Estimates for ideal, clean interfaces

{"compound": "I-4 Ni3P(110) on I-42d CuInTe2(110)", "method": "surrogate r2SCAN+rVV10", "remark": "this method failed a lab check: work of separation", "work of separation [J/m²]": 1.24}
{"compound": "Ce(111) on NiSi(111) (MnP structure)", "method": "surrogate r2SCAN+rVV10", "remark": "this method has passed no lab check, and failed one on pairs that react", "work of separation [J/m²]": 3.21}